{"formula": "t-CPPD (Ca2P2O7·2H2O)", "xc": "ML-DFT (r2SCAN)", "static k value": 7}
{"formula": "monoclinic La2 Na2 O10 Te1 Tm2", "sg": "P2_1/c", "xc": "ML-DFT (r2SCAN)", "static k value": 16}
{"formula": "Li2In2CO2", "sg": "R-3m", "xc": "ML-DFT (PBEsol)", "static k value": 22}
{"formula": "Ga4AsP3", "sg": "Amm2", "xc": "ML-r2SCAN and r2SCAN+rVV10", "static k value": 12}
{"formula": "Li6Al3Cr2GaO12", "sg": "P21212", "xc": "ML-DFT (r2SCAN)", "static k value": 11}
{"formula": "orthorhombic Ba7 Be1 Cd7 Mg1 Se16", "sg": "Pnma", "xc": "ML-r2SCAN+rVV10 and HSE06", "static k value": 14}
{"formula": "monoclinic O9 Sb3 Y1", "sg": "P2_1/m", "xc": "ML-DFT (r2SCAN)", "static k value": 12}
{"formula": "SrRh2O4", "sg": "P63", "xc": "ML-DFT (r2SCAN)", "static k value": 12}
{"formula": "tetragonal K1 Lu6 Mo1 S16 Si2 Zn1", "sg": "I4_1md", "xc": "ML-DFT (r2SCAN)", "static k value": 13}
{"formula": "monoclinic F7 Fe1 Sb1 Zn1", "sg": "P2_1/c", "xc": "ML-r2SCAN+U and HSE06", "static k value": 12}
{"formula": "Nb2Ni3Se8", "sg": "Pbam", "xc": "ML-DFT (r2SCAN)", "static k value": 17}
{"formula": "cubic Fe1 In3 O6", "sg": "Ia-3", "xc": "ML-DFT (r2SCAN)", "static k value": 14}